Learned estimates of DFT results for real and hypothetical materials (not simulated directly):

Calculations on AlGaCu₂Se₂O₂ [No. 5] with ML-r2SCAN yield a stiffness matrix element C44 of 41.2 GPa.
With ML-r2SCAN, we obtain for CdCuCa [No. 36] a stiffness matrix element C44 of 24.5 GPa.